ML-r2SCAN meta-GGA predicts that GeAlF$_4$ (space group I4/mcm) has an average electron effective mass of 0.78 m₀.

ML-r2SCAN meta-GGA gives the (0001) surface plane of Al$_3$SbTe$_6$ (space group P$\bar{3}$1c) an IP of 5.38 eV.